Machine-learning estimates, not calculations

## c-silicon, C_{Si}-Be_{i}
ML-HSE06 results
binding energy of the complex for Fermi level in the middle of the gap (positive if bound): 0.54 eV

## 4H-SiC (P63mc), Ag on C's site next to interstitial Ni
ML-predicted HSE06 results
binding energy of the complex for (Ag_{C}-Ni_{i})[2−] formed from Ag_{C}[2−] + Ni_{i}[0] (positive if bound): 1.32 eV

## cubic Sc2O3 (Ia-3), Sn on Sc's site next to interstitial C
ML-estimated HSE06 results
binding energy of the complex for (Sn_{Sc}-C_{i})[5+] formed from Sn_{Sc}[+] + C_{i}[4+] (positive if bound): -1.21 eV

## monoclinic HfO2 (P21/c), As on Hf's site next to Se on O's site
ML-estimated HSE06 results
binding energy of the complex for (As_{Hf}-Se_{O})[+] formed from As_{Hf}[+] + Se_{O}[0] (positive if bound): 1.46 eV

## zinc-blende GaP (F-43m), Ge on Ga's site next to O on P's site
ML-predicted HSE06 results
binding energy of the complex for (Ge_{Ga}-O_{P})[2+] formed from Ge_{Ga}[+] + O_{P}[+] (positive if bound): -0.38 eV

## bixbyite In2O3 (Ia-3), Ag on In's site next to W on In's site
ML-predicted HSE06 results
binding energy of the complex for Fermi level at the host's own trapped hole's level (positive if bound): 0.03 eV

## 2H-MoS2 (P63/mmc), Ag on Mo's site next to Si on Mo's site
ML-estimated HSE06 results
binding energy of the complex for Fermi level at the conduction band minimum (positive if bound): -0.53 eV

## ZB indium phosphide, C_{P}-Cu_{i}
ML-predicted HSE06 results
binding energy of the complex for neutral pair from neutral constituents (positive if bound): 1.93 eV

## magnesium oxide (Fm-3m), Hf_{Mg}-P_{O}
estimated HSE06 results
binding energy of the complex for (Hf_{Mg}-P_{O})[3+] formed from Hf_{Mg}[2+] + P_{O}[+] (positive if bound): -0.67 eV

## 2H-WS2 (P63/mmc), Na on W's site next to P on W's site
estimated HSE06 results
binding energy of the complex for Fermi level at the valence band maximum (positive if bound): 0.95 eV

## 2H-tungsten diselenide, Si_{W}-Zn_{W}
ML-predicted HSE06 results
binding energy of the complex for (Si_{W}-Zn_{W})[0] formed from Si_{W}[0] + Zn_{W}[0] (positive if bound): 0.53 eV

## beta-gallium(III) oxide, Sn_{Ga}-Te_{O}
ML-predicted HSE06 results
binding energy of the complex for (Sn_{Ga}-Te_{O})[5+] formed from Sn_{Ga}[+] + Te_{O}[4+] (positive if bound): -1.63 eV

## monoclinic ZrO2 (P21/c), Ag on Zr's site next to Ge on Zr's site
ML-estimated HSE06 results
binding energy of the complex for (Ag_{Zr}-Ge_{Zr})[2−] formed from Ag_{Zr}[2−] + Ge_{Zr}[0] (positive if bound): 0.58 eV

## sinoite (disilicon dinitride oxide), Ge_{Si}-Zn_{Si}
ML-predicted HSE06 results
binding energy of the complex for (Ge_{Si}-Zn_{Si})[2−] formed from Ge_{Si}[0] + Zn_{Si}[2−] (positive if bound): 0.06 eV

## zinc-blende AlAs (F-43m), C on Al's site next to Ti on Al's site
ML-predicted HSE06 results
binding energy of the complex for Fermi level at the conduction band minimum (positive if bound): 0.24 eV

## beta-silicon nitride (P6_3/m), Ge_{Si}-Fe_{i}
ML-HSE06 results
binding energy of the complex for Fermi level at the conduction band minimum (positive if bound): -0.1 eV

## w-aluminum nitride, Ge_{Al}-Cr_{i}
surrogate HSE06 results
binding energy of the complex for Fermi level at the conduction band minimum (positive if bound): 1.02 eV

## wurtzite GaN (P63mc), Lu on Ga's site next to Zr on Ga's site
estimated HSE06 results
binding energy of the complex for (Lu_{Ga}-Zr_{Ga})[+] formed from Lu_{Ga}[0] + Zr_{Ga}[+] (positive if bound): 0.06 eV

## sapphire (aluminum oxide), N_{O}-Ta_{Al}
ML-estimated HSE06 results
binding energy of the complex for (N_{O}-Ta_{Al})[2−] formed from N_{O}[−] + Ta_{Al}[−] (positive if bound): -0.11 eV

## IGZO (P2/m), Li_{Zn}-Re_{Ga}, ordered alloy
ML-HSE06 results
binding energy of the complex for neutral pair from neutral constituents (positive if bound): 2.79 eV

## alpha-SnO (P4/nmm), Nb on Sn's site next to a vacancy of Sn
ML-HSE06 results
binding energy of the complex for Fermi level at the valence band maximum (positive if bound): 0.72 eV

## zincblende SiGe (F-43m), Se_{Ge}-Vac_{Si}, ordered alloy
ML-estimated HSE06 results
binding energy of the complex for (Se_{Ge}-Vac_{Si})[+] formed from Se_{Ge}[2+] + Vac_{Si}[−] (positive if bound): 2.02 eV

## CaF2 (Fm-3m), Ag on Ca's site next to La on Ca's site
estimated HSE06 results
binding energy of the complex for (Ag_{Ca}-La_{Ca})[+] formed from Ag_{Ca}[0] + La_{Ca}[+] (positive if bound): 0.21 eV

## zincblende cadmium telluride, Zn_{Cd}-H_{i}
ML-predicted HSE06 results
binding energy of the complex for neutral pair from neutral constituents (positive if bound): 0.24 eV